Q: What does an ML model of the study of a defect (r2SCAN, against HSE06's band edges, with one trapped carrier's self-interaction removed) give for B on Si's site in SrSiN2 in P21/c (remark: further charges may be stable)?
A: The defect formation energy at mid-gap under the most favorable growth conditions is 1.52 eV.

Q: What does ML-r2SCAN with HSE06 band edges give for Nd on In's site in In2TeO6 in P321 (in the growth that favours it most) (remark: further charges may be stable)?
A: The energy of defect formation with the Fermi level at the gap centre is 0.62 eV.

Q: What does an ML model of the study of a defect (r2SCAN, against HSE06's band edges) give for the point defect Cᵢ in tetragonal MgHgSi₂P₄ in #82 (remark: further charges may be stable)?
A: The defect formation energy at mid-gap under the most favorable growth conditions is 3.85 eV.

Task: estimate the ML model of the study of a defect (r2SCAN, against HSE06's band edges) result for the point defect Hᵢ in tetragonal PdS in #84 (remark: further charges may be stable).
Answer: defect formation energy at mid-gap under the most favorable growth conditions 0.31 eV

Q: What does ML-r2SCAN with HSE06 band edges give for Al on Si's site in Zn2Si2SbP3 in C2 (in the growth that favours it most) (remark: further charges may be stable)?
A: The energy of defect formation with the Fermi level at the gap centre is 0.19 eV.

Q: What does an ML model of the study of a defect (r2SCAN, against HSE06's band edges) give for the point defect Mgᵢ in tetragonal Cu₂ZnHfSe₄ in #82 (remark: further charges may be stable)?
A: The defect formation energy at mid-gap under the most favorable growth conditions is 2.63 eV.

Task: estimate the ML-r2SCAN with HSE06 band edges result for interstitial B in CaGa2As2 in R-3m (in the growth that favours it most) (remark: further charges may be stable).
Answer: energy of defect formation with the Fermi level at the gap centre 3.25 eV

Q: What does an ML model of the study of a defect (r2SCAN+rVV10, against HSE06's band edges) give for the point defect Liᵢ in hexagonal CaTe in #194 (remark: further charges may be stable)?
A: The defect formation energy at mid-gap under the most favorable growth conditions is -0.04 eV.

Task: estimate the ML-r2SCAN with HSE06 band edges result for Li on Zn's site in ZnO in P63mc (in the growth that favours it most) (remark: further charges may be stable).
Answer: energy of defect formation with the Fermi level at the gap centre 0.78 eV

Q: What does an ML model of the study of a defect (r2SCAN+rVV10, against HSE06's band edges, with one trapped carrier's self-interaction removed) give for the point defect Sc_Sb in orthorhombic Sr₅Sb₂O₂ in #46 (remark: further charges may be stable)?
A: The defect formation energy at mid-gap under the most favorable growth conditions is 2.56 eV.

Q: What does ML-r2SCAN with HSE06 band edges give for the point defect Oᵢ in monoclinic Ba₂SiO₄ in #14 (growth conditions giving the lowest defect formation energy) (remark: further charges may be stable)?
A: The energy of defect formation with the Fermi level at the gap centre is 1.44 eV.

Task: estimate the ML model of the study of a defect (r2SCAN, against HSE06's band edges) result for the point defect F_Se in tetragonal Mg₄Te₃Se in #115 (remark: further charges may be stable).
Answer: defect formation energy at mid-gap under the most favorable growth conditions 1.16 eV